Q: What does ML-DFT-r2SCAN give for amorphous Co2Fe82La8Si8 (remark: a learned potential made the glass; the modulus is about 15% above a fully relaxed glass's)?
A: The Young's modulus is 110 GPa.

Task: estimate the ML-r²SCAN+rVV10 result for amorphous Ge38Sb36Te26 (remark: a learned potential made the glass).
Answer: Young's modulus 36 GPa